Surrogate-model predictions

Y8IrIn2 (C2/m); ML-r2SCAN, quasi-harmonic to first order; mean linear thermal expansion at 300 K by r2SCAN 10.8 10⁻⁶/K